Properties predicted by machine learning for real and hypothetical materials

Compound & Theory & Remark & Result \\
\hline
S$_{40}$Te$_{37}$Ti$_{23}$ glass & ML-r2SCAN with HSE06's shift & a learned potential made the glass; this method failed a lab check & estimated E$_{Tauc}$ 1.06 eV \\
In0.6875Al0.0625Ga0.25P/Al0.875In0.125As0.875P0.125 on GaAs(001) & ML-HSE06+SOC & this method failed a lab check & valence band lineup (In$_{0.6875}$Al$_{0.0625}$Ga$_{0.25}$P measured from Al$_{0.875}$In$_{0.125}$As$_{0.875}$P$_{0.125}$) 0.04 eV \\